compound  symmetry  method  refractive index extrapolated to infinite wavelength
C26H18Br2N2Pd  P-1, #2  ML-r²SCAN+rVV10 shifted to the HSE06 gap  1.97
NiZnH4  Pmn2_1, #31  ML-r²SCAN+U shifted to the HSE06 gap  2.62
NaHgO  P-1, #2  ML-r²SCAN+rVV10 shifted to the HSE06 gap  2.27
MgGa2Fe3Rh3O13  P3m1, #156  ML-r²SCAN+U shifted to the HSE06 gap  2.35